ordered Mg₀.₅Zn₀.₅S [#33], at 300 K
functional: ML-r2SCAN
phonon frequency below which 50% of the heat is carried: 46.1 cm^-1

IrMg₃O₆ [#148], at 300 K
functional: ML-r2SCAN
phonon frequency below which 50% of the heat is carried: 63.8 cm^-1

La₂MgO₁₂Sr₂Te₂ [#88], at 300 K
functional: ML-r2SCAN+U
phonon frequency below which 50% of the heat is carried: 48.7 cm^-1

GeIn₂N₄Zn [#121], at 300 K
functional: ML-r2SCAN
phonon frequency below which 50% of the heat is carried: 70.6 cm^-1

CsEuGeS₄ [#19], at 300 K
functional: ML-r2SCAN+rVV10
phonon frequency below which 50% of the heat is carried: 27.8 cm^-1

ordered TlTe₀.₅S₁.₅ [#62], at 300 K
functional: ML-r2SCAN+rVV10
phonon frequency below which 50% of the heat is carried: 20.6 cm^-1

InCrF4 [C2/c], at 300 K
functional: ML-r2SCAN+U
phonon frequency below which 50% of the heat is carried: 120 cm^-1

AgCrSnSe3 [Cmcm], at 300 K
functional: ML-r2SCAN
phonon frequency below which 50% of the heat is carried: 32.6 cm^-1

Pb₂S₃₇Sr₂Zn₃₀ [#31], at 300 K
functional: ML-r2SCAN
phonon frequency below which 50% of the heat is carried: 35.7 cm^-1

AsMg₂P₃Sn₂ [#5], at 300 K
functional: ML-r2SCAN
phonon frequency below which 50% of the heat is carried: 41.2 cm^-1

ordered Hg₀.₅Zn₀.₅S [#60], at 300 K
functional: ML-r2SCAN
phonon frequency below which 50% of the heat is carried: 34.0 cm^-1

BaP₂Sn [#122], at 300 K
functional: ML-r2SCAN
phonon frequency below which 50% of the heat is carried: 37.1 cm^-1

BiF₄Fe [#15], at 300 K
functional: ML-r2SCAN+U
phonon frequency below which 50% of the heat is carried: 41.9 cm^-1

ZnInAlF6 [Imma], at 300 K
functional: ML-r2SCAN
phonon frequency below which 50% of the heat is carried: 109 cm^-1

Ca₃In₆S₁₄SrZn [#2], at 300 K
functional: ML-r2SCAN+rVV10
phonon frequency below which 50% of the heat is carried: 31.1 cm^-1

Ca₈S₆Se₄Si [#221], at 300 K
functional: ML-r2SCAN
phonon frequency below which 50% of the heat is carried: 58.7 cm^-1

CaYAl3O7 [P21], at 300 K
functional: ML-r2SCAN
phonon frequency below which 50% of the heat is carried: 97 cm^-1

AuCs₃Ga₃NaO₈ [#9], at 300 K
functional: ML-r2SCAN
phonon frequency below which 50% of the heat is carried: 35.4 cm^-1

GdUSn6Se3O22 [Ccce], at 300 K
functional: ML-r2SCAN
phonon frequency below which 50% of the heat is carried: 54.4 cm^-1

LiBaSb [P63/mmc], at 300 K
functional: ML-r2SCAN+rVV10
phonon frequency below which 50% of the heat is carried: 55.7 cm^-1

N₅NbSr₂W [#2], at 300 K
functional: ML-r2SCAN
phonon frequency below which 50% of the heat is carried: 50.2 cm^-1

Ba₂BiInS₅ [#36], at 300 K
functional: ML-r2SCAN+rVV10
phonon frequency below which 50% of the heat is carried: 34.1 cm^-1

Sc3GaO6 [R-3], at 300 K
functional: ML-r2SCAN
phonon frequency below which 50% of the heat is carried: 84.2 cm^-1

Au₂O₁₀P₂Rb₂Sr [#111], at 300 K
functional: ML-r2SCAN
phonon frequency below which 50% of the heat is carried: 37.7 cm^-1